Properties predicted by machine learning for known or invented materials.

- AgSrSbCl6 in P312: ML-r2SCAN+rVV10 shifted to the HSE06 gap refractive index for 589 nm light polarised parallel to the c-axis 2.03
- B2Cs3PtS8Se4 in Pnna: ML-r2SCAN+rVV10 shifted to the HSE06 gap refractive index for 589 nm light polarised parallel to the c-axis 2.51
- Be6Ge3Mg2O16Zr in R3c: ML-r2SCAN shifted to the HSE06 gap refractive index for 589 nm light polarised parallel to the c-axis 1.80
- K2LiS4Sb in I-42m: ML-r2SCAN+rVV10 shifted to the HSE06 gap refractive index for 589 nm light polarised parallel to the c-axis 2.19
- CrGaRb2S4 in Fddd: ML-r2SCAN+rVV10 shifted to the HSE06 gap refractive index for 589 nm light polarised parallel to the c-axis 2.09
- CMn2O6 in P-31m: ML-r2SCAN+U shifted to the HSE06 gap refractive index for 589 nm light polarised parallel to the c-axis 2.80
- AlCr2NaO8 in I-4m2: ML-r2SCAN shifted to the HSE06 gap refractive index for 589 nm light polarised parallel to the c-axis 2.24
- O4PbRh2 in Pm: ML-r2SCAN shifted to the HSE06 gap refractive index for 589 nm light polarised parallel to the c-axis 3.23
- PRbZn in P6_3/mmc: ML-r2SCAN shifted to the HSE06 gap refractive index for 589 nm light polarised parallel to the c-axis 2.41
- KGaO2 in Cmce: ML-r2SCAN shifted to the HSE06 gap refractive index for 589 nm light polarised parallel to the c-axis 1.70
- Ge2LiO6Y in C2/c: ML-r2SCAN shifted to the HSE06 gap refractive index for 589 nm light polarised parallel to the c-axis 1.77
- Ag2Br2Cl3Cs3 in I4/mmm: ML-r2SCAN+rVV10 shifted to the HSE06 gap refractive index for 589 nm light polarised parallel to the c-axis 1.81